# Machine-learning estimates for known or invented materials (not first-principles results)

Within ML-r²SCAN+U, LaCe(CO3)2F (R-3m) (remark: without LO-TO splitting) is found to have a highest optical phonon frequency at Γ of 1481 cm⁻¹.

Within ML-r2SCAN, Ca1 Mg1 Pb1 (No. 62) (remark: without LO-TO splitting) is found to have a highest optical phonon frequency at Γ of 247 cm⁻¹.

F20 Ir3 La1 (No. 22) was studied in ML-r²SCAN+rVV10 (remark: without LO-TO splitting), where its highest optical phonon frequency at Γ equals 767 cm⁻¹.

Cs2WBr6 (C2/m) was studied in ML-r²SCAN+U+rVV10 (remark: without LO-TO splitting), where its highest optical phonon frequency at Γ equals 225 cm⁻¹.